These calculated values have been blurred a little, so none is exact

According to approximate HSE06, La substituting for Hf directly beside Al substituting for Hf in polar orthorhombic HfO2 (remark: the host may rearrange around Al_Hf–La_Hf(0)) has a binding energy in the neutral charge state of 1.41 eV.